formula	functional	remark	dens. [g/cc]
amorphous Ba–W–Si (25 at.% Ba, 4 at.% W and 71 at.% Si)	ML-r²SCAN	a learned potential made the glass	4.2
amorphous Ni–Y–Ti (35 at.% Ni, 33 at.% Y and 32 at.% Ti)	ML-r²SCAN	a learned potential made the glass	5.6
amorphous KSrOx (K:Sr = 68:32)	ML-r2SCAN+rVV10	a learned potential made the glass	3.5
amorphous aluminum hafnium oxide (Hf/(Al+Hf) = 0.13)	ML-r2SCAN+rVV10	a learned potential made the glass	4.3
amorphous lanthanum aluminum oxide (Al/(La+Al) = 0.36)	ML-r2SCAN+rVV10	a learned potential made the glass	5.4
amorphous AlSiHfOx (Al:Si:Hf = 59:21:20)	ML-r2SCAN+rVV10	a learned potential made the glass	4.5
amorphous Ag–Se–S (43 at.% Ag, 10 at.% Se and 47 at.% S)	ML-r2SCAN+rVV10	a learned potential made the glass	5.6
amorphous Mg-P-O-N (cation ratio Mg:P = 58:42, N/(N+O) = 0.23)	ML-r2SCAN+rVV10	a learned potential made the glass	2.9
amorphous tin lutetium oxide (Lu/(Sn+Lu) = 0.24)	ML-r2SCAN+rVV10	a learned potential made the glass	7.2
amorphous Sr–In–Se (61 at.% Sr, 12 at.% In and 27 at.% Se)	ML-r2SCAN+rVV10	a learned potential made the glass	4.0
amorphous Si60Se40	ML-r2SCAN+rVV10	a learned potential made the glass	3.2
amorphous LuSnOx (Lu:Sn = 74:26)	ML-r2SCAN+rVV10	a learned potential made the glass	8.6
amorphous BTaOx (B:Ta = 63:37)	ML-r2SCAN+rVV10	a learned potential made the glass	4.6
amorphous Fe–Co–Al–B (73 at.% Fe, 12 at.% Co, 6 at.% Al and 9 at.% B)	ML-r²SCAN	a learned potential made the glass	7.4
amorphous Hf46In32Sr15Si7 oxide	ML-r2SCAN+rVV10	a learned potential made the glass	7.3
amorphous BaFe (atomic ratio Ba:Fe = 60:40)	ML-r²SCAN	a learned potential made the glass	4.8